In place of calculations or measurements, all entries below give a machine-learned model's estimate of what the named method would yield. Some random noise has been added.

At the ML-estimated r2SCAN+rVV10 level, the separation energy per unit area (after relaxation, impurity kept on the side that minimizes the energy) for WSi2(101) (molybdenum disilicide structure) covered first with Mg at a dose of 1.2e15 cm^-2 and then with W(110) (remark: this method has passed no lab check, and failed one on pairs that react) is about 2.7 J/m2.
Evaluating the association energy (energy released on pairing, with all species neutral) for the Mo_i defect and the Au interstitial in adjacent positions in the 4H-SiC lattice with ML-estimated HSE06 gives 2.6 eV.
The value we adopt for the ML-estimated r2SCAN minimum segregation energy (interface minus semiconductor interior, at the most favourable site) of interstitial vanadium at the buried interface of EuSi2-covered SiGe(001) (remark: an idealized interface) is -2.6 eV.
We consider a complex of an extra Co atom between lattice sites and the Mo-on-In substitution at nearest-neighbour separation in In2O3 (Ia-3), for which the ML-estimated HSE06 pairing energy (isolated neutral defects minus neutral pair, positive if bound) is 0.3 eV.
When a single Nb interstitial at the amorphous Sc0.9Hf0.1O1.55/Si(001) interface (remark: an idealized interface; a learned potential made the glass) is treated with ML-estimated r2SCAN, the bulk-to-interface segregation energy is -0.03 eV.
Our ML-estimated HSE06 estimate of the neutral binding energy (referenced to the two isolated neutral defects, positive if pairing is favoured) for the 1NN complex of Ti at an interstitial site with a single Cr interstitial in Cu2O is 2.19 eV.
